{"formula": "SnPd5P", "sg": "P4/mmm", "xc": "ML-r2SCAN meta-GGA", "ρ(300 K) [μΩ·cm]": 22.0}
{"formula": "P4/mmm MnIr(112) on Cmc21 Sr2Nb2O7(010)", "xc": "ML-r²SCAN+rVV10 with HSE06 band edges", "remark": "this method failed a lab check", "n-type SBH [eV]": 0.02}
{"formula": "RbSr4(BO3)3", "sg": "Ama2", "case": "neutral O-site vacancy (V_O), under oxygen-rich conditions", "xc": "ML-r2SCAN meta-GGA", "formation enthalpy [eV]": 6.34}
{"formula": "Sn7MoO16", "sg": "Fddd", "xc": "ML-r2SCAN meta-GGA", "predicted band gap [eV]": 0.18}
{"formula": "(1 1 0) Si7Ti surface", "sg": "Fm-3m", "xc": "ML-r2SCAN meta-GGA", "surface energy [J/m2]": 1.29}
{"formula": "ordered Ba0.6Sr0.4LaF5", "sg": "P2_1/c", "xc": "ML-r2SCAN meta-GGA", "predicted band gap [eV]": 7.12}
{"formula": "FeAs4", "sg": "C222_1", "case": "As-site Po (Po_As), in the growth regime where the defect forms most readily", "xc": "ML-r²SCAN with HSE06 band edges", "remark": "further charges may be stable", "ΔH_f (E_F = E_VBM + E_g/2) [eV]": 1.09}
{"formula": "MoGeSi", "sg": "P4/nmm", "case": "interchange of one Mo atom and one Ge atom, charge: 0", "xc": "ML-r2SCAN meta-GGA", "antisite pair formation energy (nearby sites) [eV]": 4.49}
{"formula": "TiCoGe", "sg": "P-62m", "xc": "ML-r2SCAN meta-GGA", "B_0 [GPa]": 170}
{"formula": "CCu", "sg": "R-3m", "case": "neutral C-site vacancy (V_C), under carbon-rich conditions", "xc": "ML-r2SCAN meta-GGA", "formation enthalpy [eV]": 1.18}
{"formula": "YLi3O", "sg": "P-3m1", "xc": "ML-HSE06 hybrid DFT", "predicted band gap [eV]": 0.00}
{"formula": "film of a-Te0.5Ta0.5O1.93N0.21 on 4H-SiC", "xc": "ML-r²SCAN with hybrid band edges", "remark": "a learned potential made the glass; this method failed a lab check", "conduction band offset (CBO, the insulator relative to the semiconductor) [eV]": 0.10}